Task: estimate the ML-r2SCAN+rVV10 result for tetragonal BaTlTe2PtF5 (P4/mmm).
Answer: hole effective mass m_h* in the (001) plane 0.71 m_0

Q: What does ML-r2SCAN+rVV10 give for tetragonal K2Ca2SbP (P4mm)?
A: The hole effective mass m_h* in the (001) plane is 2.41 m_0.

Task: estimate the ML-r2SCAN result for rhombohedral SrZr4(AsO4)6 (R-3).
Answer: hole effective mass m_h* in the (001) plane 25.0 m_0

Q: What does ML-r2SCAN+U give for Mg5Fe3O12F (P63/m)?
A: The hole effective mass m_h* in the (001) plane is 9.2 m_0.

Task: estimate the ML-r2SCAN result for tetragonal bismuth silver copper fluoride BiAgCu2F8 (I422).
Answer: hole effective mass m_h* in the (001) plane 19.5 m_0

Task: estimate the ML-r2SCAN+rVV10 result for trigonal BSeCl (P3m1).
Answer: hole effective mass m_h* in the (001) plane 0.57 m_0

Task: estimate the ML-r2SCAN+rVV10 result for trigonal Rb4Na3LiH4N4 (P31m).
Answer: hole effective mass m_h* in the (001) plane 7.1 m_0

Q: What does ML-r2SCAN give for hexagonal rubidium thallium scandium selenide RbTlSc2Se4 (P-6m2)?
A: The hole effective mass m_h* in the (001) plane is 0.68 m_0.

Task: estimate the ML-r2SCAN result for trigonal Ca3Ga3SbGe2O14 (P321).
Answer: hole effective mass m_h* in the (001) plane 12.3 m_0

Q: What does ML-r2SCAN give for tetragonal Sc2Zr2O5Se2 (I4/mmm)?
A: The hole effective mass m_h* in the (001) plane is 0.45 m_0.

Q: What does ML-r2SCAN give for tetragonal radium calcium fluoride Ra3CaF8 (I4/mmm)?
A: The hole effective mass m_h* in the (001) plane is 4.7 m_0.

Task: estimate the ML-r2SCAN+U result for trigonal lanthanum aluminum molybdenum oxide LaAlMo2O8 (P-3m1).
Answer: hole effective mass m_h* in the (001) plane 3.6 m_0

Q: What does ML-r2SCAN give for trigonal potassium cerium fluoride K2CeF6 (P321)?
A: The hole effective mass m_h* in the (001) plane is 19.9 m_0.

Q: What does ML-r2SCAN+rVV10 give for tetragonal RbPdAsS4 (I4/mcm)?
A: The hole effective mass m_h* in the (001) plane is 3.3 m_0.

Q: What does ML-r2SCAN give for rhombohedral K3(ZrO3)F (R-3c)?
A: The hole effective mass m_h* in the (001) plane is 3.7 m_0.

Q: What does ML-r2SCAN+U give for AgCuMgF6 (P-31c)?
A: The hole effective mass m_h* in the (001) plane is 3.7 m_0.

Q: What does ML-r2SCAN give for trigonal sodium thallium iridium fluoride NaTlIrF6 (P312)?
A: The hole effective mass m_h* in the (001) plane is 11.0 m_0.

Q: What does ML-r2SCAN+rVV10 give for KMgSb (P-6m2)?
A: The hole effective mass m_h* in the (001) plane is 0.41 m_0.

Task: estimate the ML-r2SCAN result for trigonal cesium calcium aluminum fluoride CsCaAlF6 (P312).
Answer: hole effective mass m_h* in the (001) plane 17.0 m_0

Task: estimate the ML-r2SCAN result for tetragonal NaYC8O8 (P4/mcc).
Answer: hole effective mass m_h* in the (001) plane 4.1 m_0

Q: What does ML-r2SCAN give for In7GaW4S3O21 (P42/mnm)?
A: The hole effective mass m_h* in the (001) plane is 4.9 m_0.

Task: estimate the ML-r2SCAN+rVV10 result for K2PtI2Br4 (I4/mmm).
Answer: hole effective mass m_h* in the (001) plane 1.66 m_0

Task: estimate the ML-r2SCAN result for tetragonal ordered Cd0.5Mg0.5F2 (I41/a).
Answer: hole effective mass m_h* in the (001) plane 9.1 m_0

Q: What does ML-r2SCAN+rVV10 give for tetragonal ordered Mg0.25Cd0.75F2 (I4mm)?
A: The hole effective mass m_h* in the (001) plane is 2.90 m_0.

Q: What does ML-r2SCAN give for rhombohedral K7GeBi2Sm15O30 (R32)?
A: The hole effective mass m_h* in the (001) plane is 5.2 m_0.

Q: What does ML-r2SCAN give for rhombohedral Cs2Cd(TeO3)2 (R-3m)?
A: The hole effective mass m_h* in the (001) plane is 8.2 m_0.

Task: estimate the ML-r2SCAN+rVV10 result for tetragonal cesium silver bromide Cs5AgBr4 (I4/mmm).
Answer: hole effective mass m_h* in the (001) plane 0.33 m_0

Task: estimate the ML-r2SCAN+rVV10 result for LaSeH (P63/mmc).
Answer: hole effective mass m_h* in the (001) plane 0.70 m_0

Task: estimate the ML-r2SCAN+rVV10 result for trigonal Tl3I2Br (P-3m1).
Answer: hole effective mass m_h* in the (001) plane 0.46 m_0

Task: estimate the ML-r2SCAN result for Li2AcPuO6 (R-3).
Answer: hole effective mass m_h* in the (001) plane 4.2 m_0

Q: What does ML-r2SCAN+rVV10 give for rhombohedral Cs3TaPo3Se (R3m)?
A: The hole effective mass m_h* in the (001) plane is 0.88 m_0.

Q: What does ML-r2SCAN give for tetragonal K7Ti4ON7 (I4/m)?
A: The hole effective mass m_h* in the (001) plane is 4.9 m_0.